1. BiIRa2 (R-3m): ML-r2SCAN+rVV10 shifted to the HSE06 gap long-wavelength Δn 0.040
2. Hg7Mg14S24Sb2 (Cc): ML-r2SCAN+rVV10 shifted to the HSE06 gap long-wavelength Δn 0.056
3. Br3LiPb (R3c): ML-r2SCAN+rVV10 shifted to the HSE06 gap long-wavelength Δn 0.034
4. C12H26Cl6O8 (P-1): ML-r2SCAN+rVV10 shifted to the HSE06 gap long-wavelength Δn 0.064
5. C6H2NF5 (Cc): ML-r2SCAN+rVV10 shifted to the HSE06 gap long-wavelength Δn 0.35
6. C6H5AsPt2Se2 (P-1): ML-r2SCAN+rVV10 shifted to the HSE06 gap long-wavelength Δn 0.44
7. O8TaYZr2 (P2/c): ML-r2SCAN shifted to the HSE06 gap long-wavelength Δn 0.083
8. BaCuSe3Si (Cmcm): ML-r2SCAN shifted to the HSE06 gap long-wavelength Δn 0.218
9. CoCu3MgO9Pu (P-1): ML-r2SCAN+U shifted to the HSE06 gap long-wavelength Δn 0.44
10. C6H5AsN2Ga2 (P-1): ML-r2SCAN+rVV10 shifted to the HSE06 gap long-wavelength Δn 0.28
11. FrSbH4 (Cc): ML-r2SCAN shifted to the HSE06 gap long-wavelength Δn 0.082
12. Gd4O4Se3 (Cm): ML-r2SCAN shifted to the HSE06 gap long-wavelength Δn 0.79
13. La3O6Pt (P2/m): ML-r2SCAN shifted to the HSE06 gap long-wavelength Δn 0.34
14. K3HgMg2F9 (P-3m1): ML-r2SCAN+U shifted to the HSE06 gap long-wavelength Δn 0.0027
15. BaNa2S4Si (I-42m): ML-r2SCAN+rVV10 shifted to the HSE06 gap long-wavelength Δn 0.0203
16. K3O9SrU2 (Cm): ML-r2SCAN shifted to the HSE06 gap long-wavelength Δn 0.0155
17. La5AgO8 (I-4): ML-r2SCAN shifted to the HSE06 gap long-wavelength Δn 0.0238
18. Mn2NO3Sb2 (Pbca): ML-r2SCAN+rVV10 shifted to the HSE06 gap long-wavelength Δn 0.171
19. LiMgNaO12Si5 (R-3m): ML-r2SCAN shifted to the HSE06 gap long-wavelength Δn 0.0077
20. C18ClCsI18 (P1): ML-r2SCAN+rVV10 shifted to the HSE06 gap long-wavelength Δn 0.235
21. Cs2Cu3F12Sn (R-3m): ML-r2SCAN shifted to the HSE06 gap long-wavelength Δn 0.043
22. BrHg4PS2 (P2/m): ML-r2SCAN+rVV10 shifted to the HSE06 gap long-wavelength Δn 0.166
23. AlC3N3S3 (P-31m): ML-r2SCAN+rVV10 shifted to the HSE06 gap long-wavelength Δn 0.55
24. GePdS4 (C2/m): ML-r2SCAN+rVV10 shifted to the HSE06 gap long-wavelength Δn 0.51